Values estimated by a neural network for materials that may not exist (not calculations):

## Ta2NbV3O15 [Pnma]
ML-r²SCAN+U results
formation energy: -2.74 eV/atom